Estimates for ideal, clean interfaces

Q: What does estimated r2SCAN+rVV10 give for Fm-3m Na2O(110) on Cmc21 Sr2Nb2O7(010)?
A: The work of interfacial separation is 1.35 J/m².

Q: What does estimated r2SCAN+rVV10 give for Cu(001) on an AlN(11−20) substrate (remark: this method failed its lab check)?
A: The work of separation (WoS) is 1.86 J/m².

Q: What does estimated r2SCAN+rVV10 give for Pm-3n Nb3Ge(100) on Pnnm CuSe2(010)?
A: The work of interfacial separation is 3.32 J/m².

Q: What does estimated r2SCAN+rVV10 give for the rhombohedral Sb(0001)/orthorhombic Cu2GeTe3(121) interface?
A: The work of interfacial separation is 0.39 J/m².

Q: What does estimated r2SCAN+rVV10 give for Fddd RuAl2(111) on Fm-3m SrTe(100)?
A: The work of interfacial separation is 0.71 J/m².

Task: estimate the estimated r2SCAN+rVV10 result for the fcc Au(111)/rhombohedral GaF3(10-14) interface (remark: this method failed a lab check: work of separation).
Answer: work of interfacial separation 0.47 J/m²

Task: estimate the estimated r2SCAN+rVV10 result for the tetragonal InBi(001)/rhombohedral Ga2O3(10-11) interface (remark: this method failed a lab check: work of separation).
Answer: work of interfacial separation 0.61 J/m²

Task: estimate the estimated r2SCAN+rVV10 result for the rhombohedral Y2C(0001)/zircon-type GdVO4(100) interface (remark: this method failed a lab check: work of separation).
Answer: work of interfacial separation 2.41 J/m²